These calculated values have been blurred a little, so none is exact.

The approximate r2SCAN result for the metastable double donor level (2+/+) above E$_v$ of C on O's site next to Sn on Hf's site in monoclinic HfO2 (P21/c) is 2.08 eV.
Our approximate HSE06 estimate of the metastable double donor level (2+/+) above E$_v$ for Te incorporated on the As sublattice neighboring O incorporated on the As sublattice in zinc-blende GaAs (F$\bar{4}$3m, cubic) is 0.60 eV.
For the metastable donor level (+/0) above E$_v$ of S incorporated on the O sublattice in monoclinic Ga$_2$O$_3$, approximate HSE06 yields about 1.0 eV.
[approximate PBE0] The metastable triple acceptor level (2−/3−) above E$_v$ for O on the N site in Si$_2$N$_2$O (Cmc2$_1$, orthorhombic) (remark: some electrons of O_N(-3) may be the host's own) is about 6.5 eV.
Going by approximate r2SCAN, the metastable transition level (4+/3+) above E$_v$ for the N vacancy neighboring O incorporated on the N sublattice in wurtzite GaN should be -0.23 eV.
We report the approximate PBE0 metastable double donor level (2+/+) above E$_v$ for Si on Hf's site next to interstitial O in HfZrO4 (Pc, an ordered alloy) as 1.56 eV.
Within approximate HSE06, the metastable double acceptor level (−/2−) above E$_v$ for a F interstitial neighboring Ga incorporated on the Si sublattice in 4H-SiC comes to 0.5 eV.
This section concerns P incorporated on the Si sublattice neighboring F incorporated on the O sublattice in Si$_2$N$_2$O (Cmc2$_1$, orthorhombic), whose metastable triple acceptor level (2−/3−) above E$_v$ in approximate r2SCAN is about 5.40 eV.
Note that the approximate HSE06 metastable transition level (6+/5+) above E$_v$ for S incorporated on the O sublattice neighboring Ca incorporated on the Hf sublattice in m-HfO$_2$ (remark: the host may rearrange around Ca_Hf–S_O(+6); Ca_Hf–S_O(+6) may not be converged) is 0.67 eV.
The metastable double acceptor level (−/2−) above E$_v$ for Si incorporated on the B sublattice neighboring Si incorporated on the B sublattice in h-BN (remark: Si_B–Si_B(-2) has rearranged away from the named sites), according to approximate r2SCAN, is 4.7 eV.
Property: metastable transition level (5+/4+) above E$_v$; system: N incorporated on the O sublattice in polar orthorhombic HfO$_2$ (Pca2$_1$, orthorhombic) (remark: the host may rearrange around N_O(+5); N_O(+5) may not be converged); approximate HSE06 value: about 1.3 eV.
Going by approximate HSE06, the metastable double donor level (2+/+) above E$_v$ for Ge incorporated on the Si sublattice neighboring C incorporated on the O sublattice in alpha-quartz SiO$_2$ (remark: C_O–Ge_Si(+2) has rearranged away from the named sites; C_O–Ge_Si can rearrange into a lower defect) should be about 2.8 eV.
As for Ta incorporated on the Hf sublattice neighboring La incorporated on the Hf sublattice in polar orthorhombic HfO$_2$ (Pca2$_1$, orthorhombic), the metastable double acceptor level (−/2−) above E$_v$ with approximate r2SCAN comes out at 4.32 eV.
Entry for Zr incorporated on the In sublattice neighboring C incorporated on the O sublattice in bixbyite In$_2$O$_3$ (remark: the host may rearrange around C_O–Zr_In(+5); C_O–Zr_In(+5) may not be converged): approximate r2SCAN metastable transition level (5+/4+) above E$_v$ = about 1.07 eV.
The metastable triple donor level (3+/2+) above E$_v$ that approximate r2SCAN assigns to C on N's site next to P on N's site in wurtzite GaN (P63mc) is about 0.2 eV.
